PdCdY2O6 (P-1)
functional: ML-HSE
estimated band gap: 2.87 eV

NaVSnO4 (P4122)
functional: ML-HSE
estimated band gap: 2.68 eV

amorphous SiO2/HfO2 with an oxide layer of Rb, at 10.9×10¹⁴ cations/cm²
functional: ML-r²SCAN
remark: a learned potential made the glass; this method failed a lab check; the HfO2 is largely crystalline
ΔVth: -2.192 V

ReO2 (Fm-3m)
functional: ML-r²SCAN
remark: without LO-TO splitting
top zone-centre optical mode: 666 cm-1

Sr4Zn2Ga3Fe2Pd4 (C2)
functional: ML-r²SCAN
bulk modulus: 60 GPa

Pd3Pb on Si(111), with segregated Te
functional: ML-r²SCAN
γ_int: -0.28 J/m^2

platinum containing dissolved technetium at 500 kelvin
functional: ML-r²SCAN
free energy of solute segregation to grain boundaries: 0.01 eV

a-Zr–Al–Ta–O (21.7 at.% Zr, 9.6 at.% Al, 3.1 at.% Ta and 65.6 at.% O)
functional: ML-r²SCAN
remark: a learned potential made the glass
total dielectric constant (electronic + ionic): 19.4